compound & theory & estimated first layer's gap [eV] \\
\hline
SiGe (Ge content 34.375%)/gallium arsenide heterostructure, strained to Si₀.₂₅Ge₀.₇₅ (001) & ML-HSE06+SOC & 0.79 \\
In₀.₃₇₅Al₀.₅₆₂₅Ga₀.₀₆₂₅N/gallium nitride heterostructure, strained to Al₀.₇₅Ga₀.₂₅N (0001) & ML-HSE06+SOC & 2.53 \\
InGaAs (In content 62.5%)/In₀.₂₅Al₀.₇₅As₀.₈₇₅Sb₀.₁₂₅ heterostructure, strained to GaAs (001) & ML-HSE06+SOC & 0.59 \\
CdMgS (Cd content 25%)/InGaAs (In content 12.5%) heterostructure, strained to In₀.₆₈₇₅Ga₀.₃₁₂₅P (001) & ML-HSE06+SOC & 3.70 \\
Mg0.1875Cd0.125Zn0.6875O/Mg0.1875Zn0.8125O on ZnO(0001) & ML-HSE06+SOC & 2.52 \\
Al0.9375Ga0.0625As0.125P0.875/In0.3125Al0.6875As0.6875P0.3125 on GaAs(001) & ML-HSE06+SOC & 1.85 \\
gallium arsenide/In₀.₈₁₂₅Al₀.₀₆₂₅Ga₀.₁₂₅As₀.₅P₀.₅ heterostructure, strained to InP (001) & ML-HSE06+SOC & 0.66 \\
In0.75Al0.25P0.9375Sb0.0625/Hg0.4375Cd0.5625S on InP(110) & ML-HSE06+SOC & 1.49 \\
indium arsenide/CdMgSe (Cd content 12.5%) heterostructure, strained to InP (001) & ML-HSE06+SOC & 0.336 \\
GaAs0.75Sb0.25/Al0.78125Ge0.21875 on Ge(110) & ML-HSE06+SOC & 0.92 \\
In₀.₅₆₂₅Al₀.₂₅Ga₀.₁₈₇₅As/Al₀.₀₆₂₅Ga₀.₉₃₇₅As₀.₀₆₂₅Sb₀.₉₃₇₅ heterostructure, strained to InP₀.₉₃₇₅Sb₀.₀₆₂₅ (110) & ML-HSE06+SOC & 0.93 \\
AlGaAs (Al content 50%)/InGaP (In content 50%) heterostructure, strained to GaAs (001) & ML-HSE06+SOC & 1.96 \\
Al0.5625Ga0.4375Sb/In0.9375Ga0.0625P on In0.5Ga0.5As(001) & ML-HSE06+SOC & 0.91 \\
In₀.₂₅Ga₀.₇₅As₀.₁₂₅P₀.₈₇₅/InAlAs (In content 56.25%) heterostructure, strained to AlAs₀.₈₇₅Sb₀.₁₂₅ (110) & ML-HSE06+SOC & 1.55 \\
zinc oxide/In₀.₁₂₅Al₀.₃₇₅Ga₀.₅N heterostructure, strained to GaN (0001) & ML-HSE06+SOC & 2.47 \\
SiGe (Ge content 43.75%)/SiGe (Ge content 34.375%) heterostructure, strained to Si₀.₅Ge₀.₅ (110) & ML-HSE06+SOC & 0.99 \\